Read every value below as a machine-learned estimate of what the stated method would give, not as a calculation or measurement. Some random noise has been added.

What does ML-predicted HSE06 give for the pair binding energy of the F_O substitutional defect adjacent to O at an interstitial site in HfO2 (Pca21) (remark: all defects neutral)? 4.2 eV.
The ML-predicted HSE06 prediction for the binding energy (cost of moving the two defects far apart, all species neutral) of the nearest-neighbour pair of interstitial Ag and one Pd atom in an interstitial position in SnO2 is 0.64 eV.
ML-predicted HSE06 binding energy (energy released when two neutral defects form a neutral pair) for a complex of substitutional C on the Ge site and the V_Ge defect at nearest-neighbour separation in GeO2 (P3121): 1.57 eV.
As for a defect pair in TiO2 (P42/mnm) with a single B interstitial next to an extra S atom between lattice sites, the binding energy (neutral pair relative to its separate neutral parts, positive if bound) with ML-predicted HSE06 comes out at about 1.33 eV.
The pair binding energy (neutral charge states, negative if unbound) for the Cl-on-O substitution directly beside Pd at an interstitial site in wurtzite ZnO, according to ML-predicted HSE06, is -0.1 eV.
The ML-predicted HSE06 neutral-state binding energy for the nearest-neighbour pair of the In-on-Ce substitution and substitutional As on the O site in fluorite CeO2 is about 2.5 eV.
The ML-predicted HSE06 value of the pair binding energy (energy of the isolated neutral defects minus that of the neutral pair) for an extra N atom between lattice sites directly beside the Be-on-Si substitution in SiC (P63mc) is about 2.5 eV.
If ML-predicted HSE06 is used for the nearest-neighbour configuration of interstitial Nb and the Sb-on-Zn substitution in ZnTe, the resulting defect binding energy (pair and separate parts all uncharged, positive means bound) is 1.7 eV.
We consider a pair of adjacent defects in Sc2O3 (Ia-3) comprising C on the O sublattice and interstitial Nb (remark: all defects neutral), for which the ML-predicted HSE06 defect-pair binding energy is 5.9 eV.
The ML-predicted HSE06 prediction for the defect binding energy (pair and separate parts all uncharged, positive means bound) of Se occupying one Te site directly beside Bi on the Te sublattice in ZnTe (F-43m) is 0.4 eV.
For interstitial B adjacent to the Br-on-Se substitution in zinc-blende ZnSe, we find the ML-predicted HSE06 complex binding energy (sum of the two neutral formation energies minus that of the neutral pair) to be 0.7 eV.
